Estimated by a model fitted to DFT

With ML-estimated HSE06, we obtain for Cuᵢ-Clᵢ in sapphire (Al₂O₃) (remark: shallow levels aren't counted) a (0/-2) CTL above the VBM of 7.47 eV.
Calculations on Oᵢ-Li_Hf in m-HfO₂ with ML-estimated HSE06 (remark: shallow levels aren't counted) yield an acceptor ionization energy (0/-1) of 1.32 eV.